| formula | symmetry | system | theory | remark | transition level ε(0/1-) measured from the VBM [eV] |
|---|---|---|---|---|---|
| orthorhombic MgCa3O4 | Cmmm | fluorine incorporated on the oxygen sublattice (FO) | ML-r2SCAN with HSE06 band edges | further charges may be stable | 5.54 |
| Ac2CuSbSe5 | Pnma | Hf on Ac's site | ML-r2SCAN+rVV10 with HSE06 band edges | further charges may be stable | 1.43 |
| orthorhombic Bi2GeO5 | Cmc21 | nitrogen incorporated on the oxygen sublattice (NO) | ML-HSE | further charges may be stable | 1.20 |
| orthorhombic CeBa2O4 | Pbam | oxygen self-interstitial (O_i) | ML-HSE | further charges may be stable | 1.81 |
| ZnGeN2 | Pna21 | Zn on Ge's site | ML-HSE | further charges may be stable | 0.83 |
| tetragonal Be2CaN2 | I4/mcm | nitrogen self-interstitial (N_i) | ML-DD-RSH-CAM | further charges may be stable | 2.35 |
| rhombohedral InYTeSe | R3m | lithium incorporated on the indium sublattice (LiIn) | ML-r2SCAN+rVV10 with HSE06 band edges | further charges may be stable | 0.22 |
| triclinic Ba9Si2AgAs9 | P-1 | arsenic self-interstitial (As_i) | ML-HSE | further charges may be stable | 0.61 |
| trigonal GaBaAsO5 | P3221 | boron incorporated on the barium sublattice (BBa) | ML-DD-RSH-CAM | further charges may be stable | 5.12 |
| orthorhombic Au2BaGeS4 | C2221 | nickel incorporated on the gold sublattice (NiAu) | ML-HSE | further charges may be stable | 1.28 |
| tetragonal Ag2La2O2TeSe | P4mm | iodine incorporated on the oxygen sublattice (IO) | ML-r2SCAN with HSE06 band edges | further charges may be stable | 2.09 |
| SrAl2Sb2O7 | R-3 | Si on Al's site | ML-r2SCAN with HSE06 band edges | further charges may be stable | 3.95 |